Surrogate-model predictions

- wurtzite ZnO, 1NN complex of the Ga-on-Zn substitution with one C atom in place of a host O atom: estimated HSE06 binding energy of the pair in charge state +1 0.18 eV